ML estimates (not calculations):

SrSnS₂ (R3̄m, #166), interstitial S | ML-HSE (remark: further charges may be stable) | (+1/0) CTL above the VBM: 0.12 eV